ML estimates (not simulated directly)

ML-r²SCAN predicts that a dilute Y solute in Zr in P63/mmc has a solution energy referenced to the solute's elemental chemical potential of 0.35 eV.
ML-r²SCAN predicts that amorphous Ti58Sb42 oxide (remark: a learned potential made the glass) has a static dielectric constant of 21.4.